Machine-learning estimates, not calculations

{"compound": "C", "space_group": "Fd-3m", "system": "interstitially diffusing Pt in the +2 charge state, diamond-cubic", "method": "ML-estimated r2SCAN", "rate-limiting migration barrier [eV]": 4.46}
{"compound": "Ga2O3", "space_group": "C2/m", "system": "H interstitial with charge -1, β-phase", "method": "surrogate r2SCAN", "diffusion barrier [eV]": 1.04}
{"compound": "ZrO2", "system": "Sb atom at an interstitial site carrying total charge +1, tetragonal", "method": "ML-predicted r2SCAN", "migration barrier [eV]": 1.35}
{"compound": "rock-salt MgO", "system": "+1 state of Ni_int", "method": "surrogate HSE06", "diffusion barrier [eV]": 0.29}
{"compound": "GaP", "space_group": "F-43m", "system": "migration of interstitial Mn, zinc-blende, charge 0", "method": "surrogate r2SCAN", "diffusion barrier [eV]": 0.53}
{"compound": "AlAs", "space_group": "F-43m", "system": "diffusing Ru interstitials, q = +2, zinc-blende", "method": "surrogate r2SCAN", "migration enthalpy [eV]": 1.38}
{"compound": "BAs", "space_group": "F-43m", "system": "Ag hopping via vacancies, zinc-blende, on B's site, paired with a vacancy of B, charge -3", "method": "surrogate r2SCAN", "kinetic barrier to long-range diffusion [eV]": 3.82}
{"compound": "ZnSe", "space_group": "F-43m", "system": "+3 state of vacancy-assisted F on Se sites (with V_Se), zinc-blende", "method": "ML-predicted r2SCAN", "migration energy [eV]": 1.51}